## fcc Co(111) contact on CsICl₂(01-12)
ML-r2SCAN+rVV10 with HSE06 band edges results
remark: this method failed a lab check
n-type barrier height: 1.92 eV

## ScAl₃(100) contact on tetragonal ZrO₂(001)
ML-r2SCAN+rVV10 with HSE06 band edges results
remark: this method failed a lab check
n-type barrier height: 0.87 eV

## Mo₂C(111) contact on PoO₂(110)
ML-r2SCAN+rVV10 with HSE06 band edges results
remark: this method failed a lab check
n-type barrier height: -0.09 eV

## Ir₃Ge₇(100) contact on ZrOS(110)
ML-r2SCAN+rVV10 with HSE06 band edges results
remark: this method failed a lab check
n-type barrier height: 1.05 eV

## Cu(100) contact on YOF(0001)
ML-r2SCAN+rVV10 with HSE06 band edges results
remark: this method failed a lab check
n-type barrier height: 2.93 eV

## Ir₃Ge₇(110) contact on RbLaSe₂(0001)
ML-r2SCAN+rVV10 with HSE06 band edges results
remark: this method failed a lab check
n-type barrier height: 2.60 eV

## Pd₂₀Te₇(01-12) contact on BaSe(100)
ML-r2SCAN+rVV10 with HSE06 band edges results
remark: this method failed a lab check
n-type barrier height: 1.09 eV

## P4/mmm TiAlN2(001) [rock salt (100)] on R3m BaTiO3(11-20)
ML-r2SCAN+rVV10 with HSE06 band edges results
remark: this method failed a lab check
n-type barrier height: 0.30 eV